KO2 [Pnnm] / ML-r²SCAN / electron effective mass: 8 m_e
BaLuNaSe2S [Cmcm] / ML-r²SCAN+rVV10 / electron effective mass: 0.5 m_e